These calculated values have been blurred a little, so none is exact

When the complex formed by a substitutional Ba impurity at the Hf site and a substitutional Y impurity at the Hf site in monoclinic HfO2 (space group P2_1/c) is calculated with approximate HSE (remark: the host may rearrange around Ba_Hf–Y_Hf(+2); the host may rearrange around Ba_Hf(+1); a lower state of Ba_Hf(+1) may be missing; the host may rearrange around Y_Hf(+1)), the binding energy ((Ba_{Hf}-Y_{Hf})^{••} from Ba_{Hf}^{•} + Y_{Hf}^{•}, > 0 is attractive) is 0.62 eV.
When the complex formed by a substitutional Be impurity at the Ga site and a substitutional Ca impurity at the Ga site in hexagonal GaN is calculated with approximate HSE, the binding energy (E_F at midgap, > 0 is attractive) is -0.6 eV.
When the complex formed by a substitutional C impurity at the Si site and a substitutional S impurity at the O site in quartz (O2Si) (space group P3_221) is calculated with approximate HSE (remark: C_Si–S_O(-2) can rearrange into a lower defect; some electrons of C_Si–S_O(-2) may be the host's own; C_Si–S_O can rearrange into a lower defect; the host may rearrange around C_Si–S_O(-2); some electrons of C_Si(-2) may be the host's own; the host may rearrange around C_Si(-2)), the binding energy ((C_{Si}-S_{O})′′ from C_{Si}′′ + S_{O}^{×}, > 0 is attractive) is 1.53 eV.
We ran approximate HSE on the complex formed by a substitutional Cl impurity at the O site and a substitutional Si impurity at the Al site in alpha-Al2O3 (space group R-3c) (remark: Cl_O–Si_Al(-2) has rearranged away from the named sites; the host may rearrange around Cl_O–Si_Al(-2); the host may rearrange around Cl_O(-1); some electrons of Si_Al(-3) may be the host's own) and found that its binding energy (E_F at the CBM, > 0 is attractive) is 1.71 eV.